Within ML-DFT-HSE06, monoclinic ordered Rb0.4Li0.6I in C2/m is found to have a predicted band-gap energy of 4.92 eV.

Within ML-DD-r2SCANH with spin-orbit coupling, tetragonal Ba2Te3 in I41md is found to have a predicted band-gap energy of 1.24 eV.

orthorhombic CdMn2O3 in Cmcm was studied in ML-HSE06+D3, where its predicted band-gap energy equals 1.25 eV.

Within ML-DFT-HSE06, Rb3PaSn2S6 in C2/m is found to have a predicted band-gap energy of 2.10 eV.

ZnRh2O4 spinel was studied in ML-DD-RSH-CAM with spin-orbit coupling, where its predicted band-gap energy equals 3.68 eV.

Within ML-DFT-HSE06, triclinic GdAs5O14 in P1 is found to have a predicted band-gap energy of 4.61 eV.

triclinic C16H14O4S in P-1 was studied in ML-DFT-HSE06, where its predicted band-gap energy equals 3.88 eV.

Within ML-DFT-HSE06, orthorhombic Ca4GaRuO8 in Cmmm is found to have a predicted band-gap energy of 2.63 eV.